Surrogate-model predictions

{"compound": "cubic ZrN(100) on tetragonal Sr₂ZnN₂(110)", "method": "ML-predicted r2SCAN+rVV10", "remark": "this method failed a lab check: work of separation", "ideal work of separation [J m⁻²]": 1.47}